Ru(AsF$_{6}$)Cl in C2, #5; ML-r²SCAN; distance to the next valence band 0.554 eV
CaO$_{2}$ in Pnma, #62; ML-r²SCAN; electronic polarisability 3.46 Å³ per formula unit